Surrogate-model predictions

Co(0001) deposited on FeSi-structured RhSi(110) by surrogate r²SCAN+rVV10 (remark: this method has passed no lab check, and failed one on pairs that react) → reversible work per unit area to separate the interface into two free surfaces 3.4 J m⁻²
Ir4Si5(001)/MgRh2O4(100) junction by surrogate r²SCAN+rVV10 (remark: this method failed a lab check: work of separation) → work per unit area to separate the interface into two free surfaces 4 J m⁻²
PdSi(011)/CrB(010) junction by surrogate r²SCAN+rVV10 → work per unit area to separate the interface into two free surfaces 3.5 J m⁻²
Pnma Ca2Ge(100) on P-3m1 Er2O2Se(0001) by surrogate r²SCAN+rVV10 → work per unit area to separate the interface into two free surfaces 0.8 J m⁻²
Nb3Se4(11-20)/In(110) junction by surrogate r²SCAN+rVV10 → work per unit area to separate the interface into two free surfaces 0.6 J m⁻²
Cmc21 Ge2ON2(110) on Pnma BaCO3(101) by surrogate r²SCAN+rVV10 → work per unit area to separate the interface into two free surfaces 1.2 J m⁻²
PtSi(100)/t-HfO2(001) junction by surrogate r²SCAN+rVV10 (remark: this method failed a lab check: work of separation) → work per unit area to separate the interface into two free surfaces 1.2 J m⁻²
MoP(10-11)/KLaO2(10-14) junction by surrogate r²SCAN+rVV10 (remark: this method failed a lab check: work of separation) → work per unit area to separate the interface into two free surfaces 1 J m⁻²
RuAs2(001)/Zr2N2S(0001) junction by surrogate r²SCAN+rVV10 → work per unit area to separate the interface into two free surfaces 1.6 J m⁻²
Cmcm YSi(010) on Pnma GeS(100) by surrogate r²SCAN+rVV10 (remark: this method failed a lab check: work of separation) → work per unit area to separate the interface into two free surfaces 1.5 J m⁻²
P-6m2 MoP(10-11) on P4/mmm TiAlN2(001) [rock salt (100)] by surrogate r²SCAN+rVV10 → work per unit area to separate the interface into two free surfaces 3 J m⁻²
MgTiO3(0001)/RuP2(010) junction by surrogate r²SCAN+rVV10 → work per unit area to separate the interface into two free surfaces 0.5 J m⁻²
Pm-3m RuAl(111) on Pm-3m YAg(110) by surrogate r²SCAN+rVV10 → work per unit area to separate the interface into two free surfaces 4 J m⁻²
Cu(100)/Ni3B(001) junction by surrogate r²SCAN+rVV10 → work per unit area to separate the interface into two free surfaces 4 J m⁻²
SrHg(110)/MgF2(100) junction by surrogate r²SCAN+rVV10 (remark: this method failed a lab check: work of separation) → work per unit area to separate the interface into two free surfaces 0.5 J m⁻²
CrO2(100)/TeO3(11-20) junction by surrogate r²SCAN+rVV10 (remark: this method failed a lab check: work of separation) → work per unit area to separate the interface into two free surfaces 2.9 J m⁻²
BaNbO3(110)/SrP(10-10) junction by surrogate r²SCAN+rVV10 (remark: this method failed a lab check: work of separation) → work per unit area to separate the interface into two free surfaces 1.5 J m⁻²
I4/mmm Tb2O2Te(102) on Amm2 SrNb6O16(010) by surrogate r²SCAN+rVV10 → work per unit area to separate the interface into two free surfaces 1.9 J m⁻²
Pbca ZnAs(001) on I41/a BaMoO4(101) by surrogate r²SCAN+rVV10 → work per unit area to separate the interface into two free surfaces 0.5 J m⁻²
Pnma Cr3C(010) on Pnnm OsAs2(010) by surrogate r²SCAN+rVV10 (remark: this method failed a lab check: work of separation) → work per unit area to separate the interface into two free surfaces 3.9 J m⁻²
Ir(001) deposited on fluorite-structured CoSi2(111) by surrogate r²SCAN+rVV10 (remark: this method has passed no lab check, and failed one on pairs that react) → reversible work per unit area to separate the interface into two free surfaces 4.9 J m⁻²
Bi(01-12)/ZnF2(101) junction by surrogate r²SCAN+rVV10 (remark: this method failed a lab check: work of separation) → work per unit area to separate the interface into two free surfaces 0.3 J m⁻²
ZrS2(0001)/CsAgO(110) junction by surrogate r²SCAN+rVV10 → work per unit area to separate the interface into two free surfaces 0.4 J m⁻²
Cr3C2(001)/TiB2(10-12) junction by surrogate r²SCAN+rVV10 → work per unit area to separate the interface into two free surfaces 4.7 J m⁻²